Learned estimates of DFT results for known or invented materials (not first-principles results):

crystal, symmetry, theory, vibrational free energy at 50 K [meV atom⁻¹]
hexagonal Ga5PdSc3, "P-62m, hexagonal", ML-DFT (r2SCAN), 31
cubic HgMg3Se4, "P-43m, cubic", ML-r2SCAN+rVV10, 30
rhombohedral Hf6C5As2, "R-3m, rhombohedral", ML-DFT (r2SCAN), 58
NaLa(SeO4)2, P-1, ML-DFT (r2SCAN), 68
Mg6Ga2Hg2Te9S, P-1, ML-DFT (r2SCAN), 25
tetragonal GaIn2Ag, "P4/mmm, tetragonal", ML-DFT (r2SCAN), 13
hexagonal CaB4O7, "P-62m, hexagonal", ML-DFT (r2SCAN), 123
triclinic C6H6BBrO2, "P-1, triclinic", ML-DFT (r2SCAN), 196
monoclinic LiTiO5P, "P2_1/c, monoclinic", ML-DFT (r2SCAN), 89
BaZn3In6Si3Sb12P2, P-3, ML-r2SCAN+rVV10, 25
cubic AlIrRuHf, "F-43m, cubic", ML-DFT (r2SCAN), 36
cubic CuSi2, "I-43d, cubic", ML-DFT (r2SCAN), 45